ML-r2SCAN with hybrid band edges gives the a-Si0.8Er0.2O1.63N0.18/1L-WSe2 insulator-semiconductor interface (remark: a learned potential made the glass; this method failed a lab check; 4f levels left out) a ΔE_c (Si0.8Er0.2O1.63N0.18 relative to WSe2) of 1.97 eV.
ML-r2SCAN with hybrid band edges gives the a-Be2Tm2O5/4H-SiC insulator-semiconductor interface (remark: a learned potential made the glass; this method failed a lab check; 4f levels left out) a ΔE_c (Be2Tm2O5 relative to 4H-SiC) of 0.86 eV.
ML-r2SCAN with hybrid band edges predicts that the a-Ga0.7N0.3O1.5/GaN insulator-semiconductor interface (remark: a learned potential made the glass; this method failed a lab check) has a ΔE_c (Ga0.7N0.3O1.5 relative to GaN) of 1.01 eV.
ML-r2SCAN with hybrid band edges predicts that amorphous Hf0.8Tb0.2O1.9 on 4H-SiC (remark: a learned potential made the glass; this method failed a lab check; 4f levels left out) has a ΔE_c (Hf0.8Tb0.2O1.9 relative to 4H-SiC) of 0.73 eV.
ML-r2SCAN with hybrid band edges predicts that the a-Nb2O5/1L-MoSe2 insulator-semiconductor interface (remark: a learned potential made the glass; this method failed a lab check) has a ΔE_c (Nb2O5 relative to MoSe2) of -0.14 eV.
ML-r2SCAN with hybrid band edges gives the a-AlO0.33N0.78/1L-MoS2 insulator-semiconductor interface (remark: a learned potential made the glass; this method failed a lab check) a ΔE_c (Al1O0.33N0.78 relative to MoS2) of 1.58 eV.
ML-r2SCAN with hybrid band edges predicts that the a-YO1.29N0.14/GaN insulator-semiconductor interface (remark: a learned potential made the glass; this method failed a lab check) has a ΔE_c (Y1O1.29N0.14 relative to GaN) of 1.22 eV.
ML-r2SCAN with hybrid band edges predicts that the a-Sc0.7Zr0.3Se1.65/Si insulator-semiconductor interface (remark: a learned potential made the glass; this method failed a lab check) has a ΔE_c (Sc0.7Zr0.3Se1.65 relative to Si) of 0.85 eV.
ML-r2SCAN with hybrid band edges predicts that the a-Y0.7Mg0.3O0.98N0.25/GaN insulator-semiconductor interface (remark: a learned potential made the glass; this method failed a lab check) has a ΔE_c (Y0.7Mg0.3O0.98N0.25 relative to GaN) of 0.92 eV.
ML-r2SCAN with hybrid band edges predicts that the a-CdHfO3/GaN insulator-semiconductor interface (remark: a learned potential made the glass; this method failed a lab check) has a ΔE_c (CdHfO3 relative to GaN) of -0.11 eV.
ML-r2SCAN with hybrid band edges predicts that amorphous Hf0.9Al0.1O1.95 on SiGe (remark: a learned potential made the glass; this method failed a lab check) has a ΔE_c (Hf0.9Al0.1O1.95 relative to SiGe) of 2.08 eV.
ML-r2SCAN with hybrid band edges gives the a-TbO1.09N0.27/4H-SiC insulator-semiconductor interface (remark: a learned potential made the glass; this method failed a lab check; 4f levels left out) a ΔE_c (Tb1O1.09N0.27 relative to 4H-SiC) of -0.31 eV.
ML-r2SCAN with hybrid band edges gives the a-Ta0.8Si0.2O2.4/InP insulator-semiconductor interface (remark: a learned potential made the glass; this method failed a lab check) a ΔE_c (Ta0.8Si0.2O2.4 relative to InP) of 1.95 eV.
ML-r2SCAN with hybrid band edges predicts that the a-B2O3/1L-WS2 insulator-semiconductor interface (remark: a learned potential made the glass; this method failed a lab check) has a ΔE_c (B2O3 relative to WS2) of 3.38 eV.
ML-r2SCAN with hybrid band edges gives the a-Sc0.7Si0.3O1.41N0.16/GaSb insulator-semiconductor interface (remark: a learned potential made the glass; this method failed a lab check) a ΔE_c (Sc0.7Si0.3O1.41N0.16 relative to GaSb) of 2.53 eV.
ML-r2SCAN with hybrid band edges gives the a-Hf0.6Al0.4O1.54N0.17/4H-SiC insulator-semiconductor interface (remark: a learned potential made the glass; this method failed a lab check) a ΔE_c (Hf0.6Al0.4O1.54N0.17 relative to 4H-SiC) of 0.81 eV.